## IrScSn2 (space group Cmcm)
ML-DFT-r2SCAN results
plasma frequency: 3.38 eV

## NbRh on a ZnO (000-1) substrate
ML-r²SCAN with HSE06 band edges results
remark: this method failed a lab check
n-SBH: 0.03 eV

## Ba2CoF12Sr2(1-10) surface (space group P-1), from the bulk band edges
ML-DFT-HSE06 results
ionization potential (IP): 9.02 eV

## Co6GeSn(11-22) surface (space group P-6m2)
ML-RPBE results
N adsorption energy (RPBE): -0.27 eV

## Ca3Dy2Ge3O12 (space group Ia-3d)
ML-DFT-r2SCAN results
remark: without LO-TO splitting
top zone-centre optical mode: 815 1/cm

## Cl4Rb2V(101) surface (space group I4/mmm)
ML-r²SCAN+U+rVV10 results
ionization potential (IP): 3.99 eV

## PbHfO3/Ba0.5Pb0.5Hf0.75Ti0.25O3 (substrate: BaSnO3(001))
an ML model of a dielectric-dependent hybrid + SOC results
remark: this method failed a lab check
CBO (Ba0.5Pb0.5Hf0.75Ti0.25O3 relative to PbHfO3): 0.11 eV

## O4SrV2 (space group P21/c), neutral point defect Va_{O}, O-rich limit
ML-r²SCAN+U results
formation energy: 5.79 eV